lanthanum cobalt silicide (LaCoSi2) [Cmcm] by ML-r²SCAN -> second-order elastic constant C33 200 GPa
SrS2 [Immm] by ML-r²SCAN -> second-order elastic constant C33 78 GPa
Ca20Te2Se15S3 [P1] by ML-r²SCAN+rVV10 -> second-order elastic constant C33 95 GPa
zinc niobium fluoride (ZnNbF6) [P4_2/m] by ML-r²SCAN -> second-order elastic constant C33 74 GPa
intermetallic SrLa2Pt9 [R-3m] by ML-r²SCAN -> second-order elastic constant C33 257 GPa
intermetallic MnAu6Tm2 [Cm] by ML-r²SCAN -> second-order elastic constant C33 174 GPa
Mg3Mn3SiAsSe7 [C2/m] by ML-r²SCAN+rVV10 -> second-order elastic constant C33 107 GPa
P12H14N4 [P-1] by ML-r²SCAN+rVV10 -> second-order elastic constant C33 24 GPa
cesium cerium phosphide (Cs2CeP2) [P-3m1] by ML-r²SCAN -> second-order elastic constant C33 54 GPa
Bi3AsTeCl [P2_1/m] by ML-r²SCAN+rVV10 -> second-order elastic constant C33 38 GPa
intermetallic YZn2GaPd [I4mm] by ML-r²SCAN -> second-order elastic constant C33 136 GPa
iridium tin germanide (IrSn3Ge3) [R-3] by ML-r²SCAN -> second-order elastic constant C33 129 GPa
Ti3VGaFePd5 [C2/m] by ML-r²SCAN -> second-order elastic constant C33 246 GPa
Zr6MoBi2 [P-62m] by ML-r²SCAN -> second-order elastic constant C33 145 GPa
lithium lead oxide (Li4PbO4) [Cmcm] by ML-r²SCAN -> second-order elastic constant C33 147 GPa
FeV2Te4 [C2/m] by ML-r²SCAN -> second-order elastic constant C33 99 GPa
Ca2ScAl2AsO9 [P2_1/c] by ML-r²SCAN -> second-order elastic constant C33 305 GPa
intermetallic Mg4AgGa3 [Pmma] by ML-r²SCAN -> second-order elastic constant C33 84 GPa
TeS2 [P2_1/c] by ML-r²SCAN -> second-order elastic constant C33 31 GPa
bismuth tungsten oxide (Bi2W3O12) [P2_1/c] by ML-r²SCAN -> second-order elastic constant C33 128 GPa
Ca4NF5 [Immm] by ML-r²SCAN -> second-order elastic constant C33 122 GPa
cobalt zinc silicide (CoZn2Si) [P1] by ML-r²SCAN -> second-order elastic constant C33 234 GPa
intermetallic Nb3Mn [P4/mmm] by ML-r²SCAN -> second-order elastic constant C33 222 GPa
palladium manganese oxide (PdMnO3) [R-3] by ML-r²SCAN -> second-order elastic constant C33 259 GPa
intermetallic La2Sn4IrBi [P-3m1] by ML-r²SCAN -> second-order elastic constant C33 97 GPa
intermetallic Ba4IrAu [I4/mcm] by ML-r²SCAN -> second-order elastic constant C33 37 GPa
W2Mn3Si [P63/mmc] by ML-r²SCAN -> second-order elastic constant C33 463 GPa
magnesium indium cobalt oxide (Mg4In3CoO15) [Pm] by ML-r²SCAN -> second-order elastic constant C33 200 GPa
Sc4Mn3Ga2Si2P [P4/mmm] by ML-r²SCAN -> second-order elastic constant C33 161 GPa
lanthanum yttrium oxide (LaYO3) [C2] by ML-r²SCAN -> second-order elastic constant C33 202 GPa
Ca2Hf4Pd5Au4 [P6/mmm] by ML-r²SCAN -> second-order elastic constant C33 174 GPa
Cu2MnTi2O8 [C2/m] by ML-r²SCAN+U -> second-order elastic constant C33 250 GPa